ML-HSE06 hybrid DFT predicts that N on O's site in Sr2MgUO6 (space group P21/c) (remark: further charges may be stable) has a (0/-) CTL above the VBM of 1.83 eV.

ML-r²SCAN with HSE06 band edges gives the Na vacancy in NaZn$_{2}$TlS$_{4}$ (space group #121) (remark: further charges may be stable) a (0/-) CTL above the VBM of 0.52 eV.